{"formula": "P-6m2 InSe(0001) deposited on R-3c Ga2O3(0001)", "xc": "ML-r²SCAN+rVV10 with HSE06 band edges", "valence offset (film less substrate) [eV]": 1.46}
{"formula": "Pd3Cd2In", "sg": "P2/c, no. 13", "xc": "ML-r²SCAN, from the Fermi surface", "mean plasma frequency [eV]": 6.74}
{"formula": "Fm-3m DyH2(110)/Fm-3m PbSe(110)", "xc": "ML-r²SCAN+rVV10", "remark": "this method failed a lab check", "work of separation [J/m²]": 1.34}
{"formula": "ZnAuGaS3", "sg": "P1", "xc": "ML-HSE06, on the structure from r²SCAN+rVV10", "electronic permittivity in HSE06": 6.05}
{"formula": "a-Zn28.8Al16.9O54.2", "xc": "ML-r²SCAN+rVV10", "remark": "a learned potential made the glass", "Young's modulus [GPa]": 102}
{"formula": "BiScO4", "sg": "Cmmm, no. 65", "case": "Hf at the Sc position", "xc": "ML-DD-RSH-CAM", "remark": "further charges may be stable", "transition level above valence band (+1/0) [eV]": 2.65}
{"formula": "NdZn3Ag2Rh2", "sg": "P21/m", "xc": "ML-PBEsol", "shear modulus [GPa]": 39.6}
{"formula": "R-3m Cs2O(0001) deposited on Pa-3 SrN2O6(110)", "xc": "ML-r²SCAN+rVV10 with HSE06 band edges", "valence offset (film less substrate) [eV]": 4.92}
{"formula": "MgNb6In8", "sg": "R-3, no. 148", "xc": "ML-r²SCAN", "bulk modulus [GPa]": 103}
{"formula": "Cr(110)/single-layer BiOBr", "xc": "ML-r²SCAN+rVV10", "unrelaxed work of separation [J/m²]": 0.90}
{"formula": "LaRh3–ZnTe(001) interface", "xc": "ML-r²SCAN with HSE06 band edges", "remark": "this method failed a lab check", "electron barrier [eV]": 0.77}
{"formula": "Fm-3m SrO(100) on Cm AlGa3N4(010) [wurtzite (11-20)]", "xc": "ML-r²SCAN+rVV10", "remark": "this method failed a lab check", "work of separation [J/m²]": 1.26}
{"formula": "Cs2HfF6(10-10) surface", "sg": "P-3m1, no. 164", "case": "from the bulk band edges", "xc": "ML-r²SCAN", "ionization energy [eV]": 7.97}
{"formula": "Ba3Er2Cu2PtO10", "sg": "C2/m", "xc": "ML-r²SCAN", "hole mass [m_e]": 7.7}
{"formula": "orthorhombic perovskite YScO3", "case": "Mg at the Y position, in the growth that favours it most", "xc": "ML-r²SCAN with HSE06 band edges", "remark": "further charges may be stable", "formation energy with Fermi level in mid gap [eV]": -0.21}
{"formula": "ε-TaN-structured TaN(11−20) with a Pd(111) overlayer", "xc": "ML-r²SCAN+rVV10", "remark": "this method failed a lab check", "work of separation [J/m²]": 2.60}
{"formula": "Pnma Ni2Ge(001) on C2/c Y2GeO5(20-1)", "xc": "ML-r²SCAN+rVV10 with HSE06 band edges", "remark": "this method failed a lab check", "electron barrier [eV]": 1.98}
{"formula": "AgHg7In32Se24", "sg": "P1, no. 1", "xc": "ML-r²SCAN+rVV10", "predicted band gap [eV]": 0.00}
{"formula": "CaHfO3/SrHfO3 on BaZrO3(001)", "xc": "an ML model of a dielectric-dependent hybrid + spin-orbit coupling", "remark": "this method failed a lab check", "hole barrier from the first layer into the second [eV]": 0.12}
{"formula": "V3Ir–Si(001) interface, with Au segregated at the interface", "xc": "ML-r²SCAN", "interface energy [J/m²]": 0.93}
{"formula": "Pt9Au17Sn(10-14) surface", "sg": "R3m, no. 160", "xc": "ML-r²SCAN", "surface energy [J/m2]": 1.20}
{"formula": "Au2(Se2O5)(SeO3)2", "sg": "C2/c, no. 15", "case": "Br at the O position", "xc": "ML-DD-RSH-CAM", "remark": "further charges may be stable", "transition level above valence band (+1/0) [eV]": 2.78}
{"formula": "Ta(110)/single-layer ZrS2", "xc": "ML-r²SCAN+rVV10 with HSE06 band edges", "remark": "this method failed a lab check", "electron barrier [eV]": 0.66}
{"formula": "NaAlMo2O8", "sg": "C2/c, no. 15", "xc": "ML-r²SCAN", "predicted band gap [eV]": 4.28}